crystal	space group	system	theory	remark	result
a-(GeO2)0.848(In2O3)0.087(SiO2)0.065	-	-	ML-r2SCAN+rVV10	a learned potential made the glass	Young's modulus 54 GPa
I4/mcm CuAl2(110) on R-3c LaAlO3(11-20)	-	-	ML-r2SCAN+rVV10	this method failed a lab check	work of separation 1.45 J/m²
MnVF7	P21/m	-	ML-r2SCAN	-	hole mass 9.1 m_e
CdSrPrTaO6	P21	-	ML-r2SCAN+rVV10	-	formation energy -3.07 eV/atom
BaFe2(P2Se7)F2	P-1	at 300 K	ML-r2SCAN+U	-	isotopically pure lattice thermal conductivity 0.92 W/(m K)
monolayer BiOBr/Au(111)	-	-	ML-r2SCAN+rVV10 with HSE06 band edges	this method failed a lab check	electron barrier -0.08 eV
InAlN2(112) surface	P-4m2	from the bulk band edges	ML-HSE06	-	ionization potential 6.07 eV
ZrV2Pd8	C2/m	(10-1) surface	ML-r2SCAN	-	surface energy 1.88 J/m2
ThPd5Ga2(107) surface	I4/mmm	-	ML-r2SCAN	-	surface energy 1.27 J/m2
MgCd3Te4	P-4m2	Tm on Cd's site, in the growth that favours it most	ML-r2SCAN+rVV10 with HSE06 band edges	further charges may be stable	formation energy with Fermi level in mid gap 0.87 eV
CuAlSe	Pca21	-	ML-r2SCAN	-	electronic permittivity by r2SCAN 15.3
KSc2Zn2CuB3P5	Imm2	Sn on Sc's site, in the growth that favours it most	ML-r2SCAN with HSE06 band edges	further charges may be stable	formation energy with Fermi level in mid gap 1.58 eV
Cd10SbSe	Immm	-	ML-r2SCAN	-	plasma frequency 4.90 eV
Pr2NBrCl2	Ibam	-	ML-r2SCAN+rVV10	-	electron effective mass 0.82 m_e
CrB on InAs(110)	-	-	ML-r2SCAN	-	interface energy 2.07 J/m²
a-Ge17Te32Se51 (at.%)	-	-	ML-r2SCAN with HSE06's shift	a learned potential made the glass; this method failed a lab check	estimated Tauc gap 1.09 eV
Zr3TiC4	R-3m	-	ML-r2SCAN	-	formation energy -0.94 eV/atom
Ruddlesden–Popper Ba3Zr2O7	-	V_O^{0} center, O-rich	ML-r2SCAN+U	-	formation energy 6.61 eV
BaAgScTe2Se	Cmcm	K on Ba's site	ML-HSE06	further charges may be stable	transition level above valence band (0/-1) 0.00 eV
SrP2	P21/c	C_P center, in the growth that favours it most	ML-r2SCAN with HSE06 band edges	further charges may be stable	formation energy with Fermi level in mid gap 2.28 eV
TiCu2Al on an InGaP2(001) substrate	-	-	ML-r2SCAN with HSE06 band edges	this method failed a lab check	electron barrier 0.64 eV
graphite-structured C(0001)/Ir(001) interface	-	-	ML-r2SCAN+rVV10	this method failed a lab check	work of separation 0.63 J/m²
monolayer HfS2 on NiTe2	-	-	ML-r2SCAN+rVV10	-	unrelaxed work of separation 0.28 J/m²
CuSi2P3	Cc	Bi on Si's site	ML-HSE06	further charges may be stable	transition level above valence band (+1/0) 0.49 eV
Mo(110) on LiYF4(101) (scheelite structure)	-	-	ML-r2SCAN+rVV10 with HSE06 band edges	-	electron barrier 3.72 eV
a-Si0.57Al0.3B0.13O0.8N0.66	-	-	ML-r2SCAN+rVV10	a learned potential made the glass	formation energy -2.05 eV/atom
MgAuAl3	I4mm	-	ML-r2SCAN	-	plasma frequency 6.20 eV
Fr2CrGaCl8	P-1	-	ML-HSE06	-	estimated band gap 3.87 eV
R-3c Al2O3(0001) on P21/c Pb2O3(100)	-	-	ML-r2SCAN+rVV10 with HSE06 band edges	-	valence offset (film less substrate) -0.92 eV
Ho4GeGa3	Pmm2	-	ML-r2SCAN	-	resistivity at 300 K 51 μΩ cm
P-3m1 BaMg2As2(10-11)/Fd-3m Si(100) heterojunction	-	-	ML-r2SCAN+rVV10 with HSE06 band edges	-	valence offset (film less substrate) -0.46 eV
MgLuScO4	Pnma	-	ML-PBE0	-	estimated band gap 6.37 eV